Learned estimates of DFT results for possibly hypothetical materials (not calculations).

Sr10Al2Si2Sb3P3 (P2_1/m, No. 11) | ML-HSE06 | estimated bandgap 0.96 eV
Ag (silver) (Fm-3m, No. 225), As at infinite dilution | ML-r²SCAN | enthalpy of dissolution of the solute from its elemental form 0.39 eV
Ru3Co/amorphous HfO2 | ML-r²SCAN (remark: a learned potential made the glass; this method failed a lab check) | effective work function (EWF) 4.40 eV
LaY3CoGe2 (P2_1/m, No. 11) | ML-r²SCAN | formation energy per atom -0.64 eV atom⁻¹
GaYF4 (C2/m, No. 12) | ML-r2SCAN+rVV10 | conduction-band effective mass 0.79 m_e
B32 LiGa(110) on cubic GaAs(110) | ML-r2SCAN+rVV10 with HSE06 band edges (remark: this method failed a lab check) | Schottky barrier to the conduction band 0.56 eV
ZrSi on top of AlN(0001) | ML-r²SCAN | interface energy per unit area 2.27 J/m²
Th2ZnGa3 (P-6m2, No. 187) | ML-r2SCAN+rVV10 | plasma frequency 2.98 eV
Ca3Ni2Pt7 (R-3m) | ML-r²SCAN | ρ(300 K) 35.3 μΩ-cm
amorphous Si/Nb-doped Al2O3 (10 cation % Si and 4 cation % Nb) | ML-r2SCAN+rVV10 (remark: a learned potential made the glass) | E-modulus 149 GPa
Ge4Sb3As3Au10 (P2_1/c, No. 14) | ML-r2SCAN+rVV10 | shear modulus G 24.8 GPa
MgGa2N2 (R-3m, No. 166) | ML-r²SCAN | κ_L (avg., isotopically pure, 300 K, r2SCAN-BTE) 24.8 W/m·K
ZnHf5P2(001) (Immm, No. 71) | ML-RPBE | OH adsorption energy (RPBE) -2.12 eV
PdIn on top of Si(001), with segregated Mo | ML-r²SCAN | interface energy per unit area 0.85 J/m²
YMg12(103) (I4/mmm, No. 139) | ML-LDA | work function Φ 3.81 eV
MgTiTa2O8 (C2/c) | ML-r²SCAN | shear modulus G 80 GPa